amorphous Ge49Ga16Se35
functional: ML-r2SCAN with HSE06's shift
remark: a learned potential made the glass; this method failed a lab check
predicted optical band gap (Tauc): 0.7 eV